{"compound": "RhBi on ZnTe(110)", "method": "ML-r2SCAN with HSE06 band edges", "remark": "this method failed a lab check", "Schottky barrier to the conduction band [eV]": 1.30}
{"compound": "zinc sulfide (001)/gadolinium hexaboride interface", "method": "ML-r2SCAN with HSE06 band edges", "remark": "this method failed a lab check; 4f levels left out", "Schottky barrier to the conduction band [eV]": 0.82}
{"compound": "3C-SiC(001)/TaPt3 interface", "method": "ML-r2SCAN with HSE06 band edges", "remark": "this method failed a lab check", "Schottky barrier to the conduction band [eV]": 0.76}
{"compound": "AuSn on GaN(0001)", "method": "ML-r2SCAN with HSE06 band edges", "remark": "this method failed a lab check", "Schottky barrier to the conduction band [eV]": 0.96}
{"compound": "Hf5Sn3 on GaAs(110)", "method": "ML-r2SCAN with HSE06 band edges", "remark": "this method failed a lab check", "Schottky barrier to the conduction band [eV]": 0.52}
{"compound": "AlGaN2(0001)/ditantalum boride interface", "method": "ML-r2SCAN with HSE06 band edges", "remark": "this method failed a lab check", "Schottky barrier to the conduction band [eV]": 1.06}
{"compound": "4H-SiC(000-1)/scandium monoselenide interface", "method": "ML-r2SCAN with HSE06 band edges", "remark": "this method failed a lab check", "Schottky barrier to the conduction band [eV]": 2.26}
{"compound": "aluminum antimonide (110)/lanthanum monoselenide interface", "method": "ML-r2SCAN with HSE06 band edges", "remark": "this method failed a lab check", "Schottky barrier to the conduction band [eV]": 1.11}